BaNaCoN2 [C2/m] by ML-r²SCAN and HSE06 => high-frequency relative permittivity 5.9
ScLaO3 [C2/c] by ML-HSE06 hybrid DFT => high-frequency relative permittivity 4.2
C12H17NS [P21] by ML-r2SCAN meta-GGA => ε_∞ (r2SCAN) 2.8
BiCaTaO6 [P42nm] by ML-r²SCAN+U and HSE06 => high-frequency relative permittivity 4.6
KNaAgSeBr [P21] by ML-r2SCAN meta-GGA => ε_∞ (r2SCAN) 4.2
BaRuF6 [R-3] by ML-HSE06 hybrid DFT => high-frequency relative permittivity 2.6
MnReF6 [R-3] by ML-HSE06, on the structure from r²SCAN+U => high-frequency relative permittivity 2.4
Zn3Al2O6 [R3m] by ML-r2SCAN meta-GGA => high-frequency relative permittivity 3.5
CoGaO3 [R-3] by ML-HSE06 hybrid DFT => high-frequency relative permittivity 5.1
Li2PoO3 [Cmme] by ML-r2SCAN meta-GGA => high-frequency relative permittivity 3.7
MgVO3 [P21/m] by ML-r²SCAN+U and HSE06 => high-frequency relative permittivity 3.7
ScAg2AsO4 [P-42c] by ML-r2SCAN meta-GGA => ε_∞ (r2SCAN) 5.9
LaBiO3 [R-3c] by ML-r²SCANh => high-frequency relative permittivity 5.0
LiAgIn2S4 [I-4] by ML-HSE06 hybrid DFT => high-frequency relative permittivity 5.1
Ba3Sr3CaZnO8 [Pm-3m] by ML-r2SCAN meta-GGA => ε_∞ (r2SCAN) 3.9
SrGeAs2 [I-42d] by ML-HSE06 hybrid DFT => high-frequency relative permittivity 10